Estimated by a model fitted to DFT

When NdMg₂(110) on a CrSi₂(10-10) substrate is calculated with ML-estimated r2SCAN+rVV10 (remark: this method failed a lab check: work of separation), the work of separation is 3.11 J m-2.

When WSi₂(001) on a Zr₉S₂(001) substrate is calculated with ML-estimated r2SCAN+rVV10, the work of separation is 4.21 J m-2.

When CdO(100) on a RbHoO₂(10-14) substrate is calculated with ML-estimated r2SCAN+rVV10, the work of separation is 0.97 J m-2.

When the interface between La(111) and LiF(110) is calculated with ML-estimated r2SCAN+rVV10 (remark: this method failed a lab check: a work of adhesion's change between two substrates), the work of separation is 0.69 J m-2.

We ran ML-estimated r2SCAN+rVV10 on the interface between Cr(110) and V₂O₅(001) (remark: this method failed a lab check: a work of adhesion's change between two substrates) and found that its work of separation is 2.17 J m-2.

When Fe₃Al(100) on a Ca₃WO₆(001) substrate is calculated with ML-estimated r2SCAN+rVV10 (remark: this method failed a lab check: work of separation), the work of separation is 2.11 J m-2.

We ran ML-estimated r2SCAN+rVV10 on P63/mmc Ti2GaN(0001) on P21/m ZrS3(001) (remark: this method failed a lab check: work of separation) and found that its work of separation is 4.01 J m-2.

When YPt₃(111) on a TiTc(111) substrate is calculated with ML-estimated r2SCAN+rVV10, the work of separation is 3.78 J m-2.

We ran ML-estimated r2SCAN+rVV10 on LaAsTe(100) on a Ga₂Te₅(101) substrate and found that its work of separation is 0.7 J m-2.

We ran ML-estimated r2SCAN+rVV10 on the interface between Ce(111) and LaOBr(001) (remark: this method failed a lab check: a work of adhesion's change between two substrates) and found that its work of separation is 0.67 J m-2.

We ran ML-estimated r2SCAN+rVV10 on Ti₃Se₄(10-10) on a Nb₅Te₄(100) substrate and found that its work of separation is 1.23 J m-2.

When Fm-3m Co(111) on I4/mcm CuAl2(211) is calculated with ML-estimated r2SCAN+rVV10, the work of separation is 3.57 J m-2.

We ran ML-estimated r2SCAN+rVV10 on RuAl(110) on a Zr₅Al₃C(10-11) substrate and found that its work of separation is 3.76 J m-2.

When LaPt₂(110) on a K₂PtCl₆(110) substrate is calculated with ML-estimated r2SCAN+rVV10 (remark: this method failed a lab check: work of separation), the work of separation is 2.01 J m-2.

We ran ML-estimated r2SCAN+rVV10 on Zr₂Se(100) on a Na(110) substrate and found that its work of separation is 0.91 J m-2.

We ran ML-estimated r2SCAN+rVV10 on the interface between TiAl(101) and graphite-type C(0001) (remark: this method failed its lab check) and found that its work of separation is 0.51 J m-2.

When Rh(111) on a cubic La(100) substrate is calculated with ML-estimated r2SCAN+rVV10, the work of separation is 4.13 J m-2.

When FePt(101) on a Pt(111) substrate is calculated with ML-estimated r2SCAN+rVV10, the work of separation is 4.59 J m-2.

When P63/mmc Tc(0001) on R-3m YOF(0001) is calculated with ML-estimated r2SCAN+rVV10 (remark: this method failed a lab check: work of separation), the work of separation is 0.71 J m-2.

When Fm-3m PtIn2(111) on P63/mmc RhTe(10-10) is calculated with ML-estimated r2SCAN+rVV10, the work of separation is 1.3 J m-2.

We ran ML-estimated r2SCAN+rVV10 on Dy(10-10) on a hexagonal MoTe₂(0001) substrate (remark: this method failed a lab check: work of separation) and found that its work of separation is 1.37 J m-2.

When the interface between Tl(0001) and Ta-terminated Ta₂B(001) is calculated with ML-estimated r2SCAN+rVV10 (remark: this method has passed no lab check, and failed one on pairs that react), the work of separation is 2.09 J m-2.

We ran ML-estimated r2SCAN+rVV10 on AgInSe₂(101) on a La₂TiO₅(001) substrate and found that its work of separation is 0.87 J m-2.

When P63/mmc NbSe2(0001) on Fm-3m KH(100) is calculated with ML-estimated r2SCAN+rVV10 (remark: this method failed a lab check: work of separation), the work of separation is 0.44 J m-2.

We ran ML-estimated r2SCAN+rVV10 on the interface between Sb(0001) and Al-terminated Ti₂AlN(0001) (remark: this method has passed no lab check, and failed one on pairs that react) and found that its work of separation is 0.89 J m-2.

When Ni₃Ge(110) on a NbGe₂(10-10) substrate is calculated with ML-estimated r2SCAN+rVV10, the work of separation is 4.32 J m-2.

We ran ML-estimated r2SCAN+rVV10 on Ag(100) on a TmNiSb(100) substrate (remark: this method failed a lab check: work of separation) and found that its work of separation is 1.97 J m-2.

When TaS₃(10-1) on a TiS₃(001) substrate is calculated with ML-estimated r2SCAN+rVV10 (remark: this method failed a lab check: work of separation), the work of separation is 0.26 J m-2.

We ran ML-estimated r2SCAN+rVV10 on P4/nmm InBi(001) on P42/n Zr3Si(100) and found that its work of separation is 2.19 J m-2.

When Hf₃Te₂(001) on a SiO₂(001) [P4₁2₁2] substrate is calculated with ML-estimated r2SCAN+rVV10 (remark: this method failed a lab check: work of separation), the work of separation is 0.54 J m-2.

When MoC(10-10) on a PbS(100) substrate is calculated with ML-estimated r2SCAN+rVV10 (remark: this method failed a lab check: work of separation), the work of separation is 1.24 J m-2.

We ran ML-estimated r2SCAN+rVV10 on Ca(001) on Ta2O5(100) (B-type pentoxide structure) (remark: this method failed a lab check: a work of adhesion's change between two substrates) and found that its work of separation is 1.74 J m-2.